Task: estimate the ML-r²SCAN result for neutral V_Rh in Ru11RhO48 (space group P1) (Rh-rich regime).
Answer: formation energy 5.4 eV

Q: What does ML-r²SCAN give for neutral V_Nb in In2Pd3Nb (space group P4/mmm) (Nb-rich regime)?
A: The formation energy is 1.3 eV.